Machine-learning estimates for possibly hypothetical materials.

## MgP2 [P21/c]
ML-DFT (r2SCAN) results
lower limit of lattice thermal conductivity: 0.94 W/m-K

## NiAuBi$_2$ [P-3m1]
ML-DFT (r2SCAN) results
remark: probably metallic, and in good metals electrons carry most of the heat
lower limit of lattice thermal conductivity: 0.427 W/m-K

## Ag$_2$HgSiS$_4$ [I-42m]
ML-DFT (r2SCAN) results
lower limit of lattice thermal conductivity: 0.524 W/m-K

## NbNiSb [F-43m]
ML-DFT (r2SCAN) results
lower limit of lattice thermal conductivity: 0.88 W/m-K

## AuFeInZn [P4mm]
ML-DFT (r2SCAN) results
remark: probably metallic, and in good metals electrons carry most of the heat
lower limit of lattice thermal conductivity: 0.596 W/m-K

## Ra$_6$Pd$_4$Pt$_3$Rh$_2$ [P4/mmm]
ML-DFT (r2SCAN) results
remark: probably metallic, and in good metals electrons carry most of the heat
lower limit of lattice thermal conductivity: 0.356 W/m-K

## FMgZr3 [I-4m2]
ML-DFT (r2SCAN) results
remark: probably metallic, and in good metals electrons carry most of the heat
lower limit of lattice thermal conductivity: 0.811 W/m-K

## W$_2$Ru$_3$Ir$_3$ [Pm]
ML-DFT (r2SCAN) results
remark: probably metallic, and in good metals electrons carry most of the heat
lower limit of lattice thermal conductivity: 1.23 W/m-K

## Ti$_6$ZnMg [P4/mmm]
ML-DFT (r2SCAN) results
remark: probably metallic, and in good metals electrons carry most of the heat
lower limit of lattice thermal conductivity: 1.05 W/m-K

## Sc$_2$PTe [R-3m]
ML-r²SCAN+rVV10 results
remark: probably metallic, and in good metals electrons carry most of the heat
lower limit of lattice thermal conductivity: 0.91 W/m-K

## CuNiGaF$_6$ [P-31c]
ML-r²SCAN+U results
lower limit of lattice thermal conductivity: 0.84 W/m-K

## Mg$_6$ScCo$_2$Sb$_4$ [I4/mmm]
ML-DFT (r2SCAN) results
remark: probably metallic, and in good metals electrons carry most of the heat
lower limit of lattice thermal conductivity: 0.740 W/m-K

## YCuSn [P6$_3$mc]
ML-DFT (r2SCAN) results
remark: probably metallic, and in good metals electrons carry most of the heat
lower limit of lattice thermal conductivity: 0.756 W/m-K

## MnNbP$_4$RuW [R-3m]
ML-DFT (r2SCAN) results
remark: probably metallic, and in good metals electrons carry most of the heat
lower limit of lattice thermal conductivity: 1.25 W/m-K

## Ca$_2$Pd$_6$BiAs [R-3m]
ML-DFT (r2SCAN) results
remark: probably metallic, and in good metals electrons carry most of the heat
lower limit of lattice thermal conductivity: 0.507 W/m-K

## UCo2Al3 [P6/mmm]
ML-DFT (r2SCAN) results
remark: probably metallic, and in good metals electrons carry most of the heat
lower limit of lattice thermal conductivity: 1.12 W/m-K

## Mn$_3$Rh$_5$ [Cmmm]
ML-DFT (r2SCAN) results
remark: probably metallic, and in good metals electrons carry most of the heat
lower limit of lattice thermal conductivity: 1.17 W/m-K

## CuTa$_2$O$_6$ [C2/c]
ML-DFT (r2SCAN) results
lower limit of lattice thermal conductivity: 1.19 W/m-K

## N$_2$BaSe$_2$ [C2/m]
ML-r²SCAN+rVV10 results
lower limit of lattice thermal conductivity: 0.370 W/m-K

## Ta$_6$Co$_{16}$Sc$_7$ [Fm-3m]
ML-DFT (r2SCAN) results
remark: probably metallic, and in good metals electrons carry most of the heat
lower limit of lattice thermal conductivity: 1.03 W/m-K

## Sc$_9$GaGe$_2$ [P4/mmm]
ML-DFT (r2SCAN) results
remark: probably metallic, and in good metals electrons carry most of the heat
lower limit of lattice thermal conductivity: 0.91 W/m-K

## InNiRhO$_4$ [Imma]
ML-r²SCAN+U results
lower limit of lattice thermal conductivity: 1.24 W/m-K

## Cu$_3$Bi$_3$Te$_6$S$_4$ [R3m]
ML-DFT (r2SCAN) results
remark: probably metallic, and in good metals electrons carry most of the heat
lower limit of lattice thermal conductivity: 0.401 W/m-K

## Zn$_2$GeRhAu$_4$ [Pmn2$_1$]
ML-DFT (r2SCAN) results
remark: probably metallic, and in good metals electrons carry most of the heat
lower limit of lattice thermal conductivity: 0.532 W/m-K

## LaSiAs$_2$P [P2$_1$]
ML-DFT (r2SCAN) results
lower limit of lattice thermal conductivity: 0.698 W/m-K

## LaSe2 [P4/nmm]
ML-r²SCAN+rVV10 results
remark: probably metallic, and in good metals electrons carry most of the heat
lower limit of lattice thermal conductivity: 0.583 W/m-K

## ScMoRhSi$_2$ [I-4m2]
ML-DFT (r2SCAN) results
remark: probably metallic, and in good metals electrons carry most of the heat
lower limit of lattice thermal conductivity: 1.13 W/m-K

## Pb$_7$C$_2$ [P-1]
ML-DFT (r2SCAN) results
remark: probably metallic, and in good metals electrons carry most of the heat
lower limit of lattice thermal conductivity: 0.255 W/m-K

## PtCu$_6$Ag [P4/mmm]
ML-DFT (r2SCAN) results
remark: probably metallic, and in good metals electrons carry most of the heat
lower limit of lattice thermal conductivity: 0.94 W/m-K

## Ga$_{15}$Cu [P-6m2]
ML-DFT (r2SCAN) results
remark: probably metallic, and in good metals electrons carry most of the heat
lower limit of lattice thermal conductivity: 0.539 W/m-K

## FrTlAs [F222]
ML-r²SCAN+rVV10 results
lower limit of lattice thermal conductivity: 0.206 W/m-K

## Sr$_4$CoNpO$_8$ [Cmmm]
ML-DFT (r2SCAN) results
lower limit of lattice thermal conductivity: 1.06 W/m-K